Calculated results with some random noise added

baddeleyite-type HfO2, pair made of an Al-for-Hf substitution and an In-for-Hf substitution (Al_Hf–In_Hf)
functional: approximate HSE06
remark: the host may rearrange around Al_Hf–In_Hf(+1); a lower state of Al_Hf–In_Hf(+1) may be missing; the host may rearrange around Al_Hf–In_Hf(0)
ε(+/0) − Ev: 0.7 eV

beta-Ga2O3 (C2/m), C on O's site next to Fe on Ga's site
functional: approximate HSE06
ε(−/2−) − Ev: 4.07 eV